{"formula": "film of a-Si0.7Hf0.3O2 on 1L-MoS2", "xc": "ML-r2SCAN with hybrid band edges", "remark": "a learned potential made the glass; this method failed a lab check", "ΔE_c (Si0.7Hf0.3O2 relative to MoS2) [eV]": 2.81}
{"formula": "WYN3", "sg": "Ama2, No. 40", "xc": "ML-DFT (r2SCAN)", "average electron effective mass [m_e]": 0.71}
{"formula": "melt-quenched amorphous Se65Sb21Hf7Te7", "xc": "ML-r2SCAN+rVV10", "remark": "a learned potential made the glass", "E_form [eV/atom]": -0.27}
{"formula": "cubic RuAl (100)/cubic BaSnO3 (110) interface, lattice match 2", "xc": "ML-r2SCAN+rVV10", "remark": "this method failed a lab check", "interface separation energy [J m-2]": 2.51}
{"formula": "RhTe2/1L-PtTe2 junction", "xc": "ML-r2SCAN+rVV10 with HSE06 band edges", "remark": "this method failed a lab check", "n-type barrier height [eV]": 0.74}
{"formula": "Zn3Sc2Y3", "sg": "Immm, No. 71", "xc": "ML-DFT (r2SCAN)", "predicted band gap [eV]": 0.00}
{"formula": "amorphous Si62N31B7 at 2.877 g/cm³", "xc": "ML-r2SCAN+rVV10", "remark": "a learned potential made the glass", "E_form [eV/atom]": -0.35}
{"formula": "SnGe3Te4", "sg": "Pmmm", "xc": "ML-hybrid DFT (HSE06)", "predicted band gap [eV]": 0.09}